1. Na0.5Ag0.5TaO3/PbSn0.5Ti0.5O3 heterojunction grown on PbZr0.25Sn0.75O3(001): an ML model of a dielectric-dependent hybrid+SOC (remark: this method failed a lab check) conduction band step from Na0.5Ag0.5TaO3 to PbSn0.5Ti0.5O3 0.09 eV
2. Ru(0001) deposited on TaN-terminated Ta2N(−12−11) (ε-Fe2N type): ML-r2SCAN+rVV10 (remark: this method failed a lab check) ideal work of separation 4.96 J/m2
3. Ba4MnTiO8 [Cmmm]: ML-r2SCAN+U modulus of rigidity 56 GPa
4. amorphous In2Ge2O7 on GaN: ML-r2SCAN with hybrid band edges (remark: a learned potential made the glass; this method failed a lab check) conduction band discontinuity (In2Ge2O7 relative to GaN) -0.64 eV
5. tetragonal YNiGeBi2 [P4/nmm]: ML-DFT (r2SCAN) E_form -0.35 eV/atom
6. GaAsP (6.25% P)/InAlAs (25% In) heterojunction grown on InP(110): ML-HSE06+SOC (remark: this method failed a lab check) conduction band step from GaAs0.9375P0.0625 to In0.25Al0.75As 0.73 eV
7. SrP4Ge [P-6m2]: ML-DFT (r2SCAN) modulus of rigidity 25.9 GPa
8. ZnCdSe (31.25% Zn)/InGaAs (75% In) heterojunction grown on In0.625Al0.375As(001): ML-HSE06+SOC (remark: this method failed a lab check) valence band step from In0.75Ga0.25As to Zn0.3125Cd0.6875Se -0.82 eV